ML-r²SCAN predicts that Li4La3V4 (space group Immm) has an intensity reflection coefficient at 650 nm of 58.4 %.